Estimates for ideal, clean interfaces

ML-predicted r²SCAN+rVV10 gives Ti5Si4(001) on a LuNbO4(110) substrate (remark: this method failed a lab check: work of separation) a work of separation of 1.79 J/m².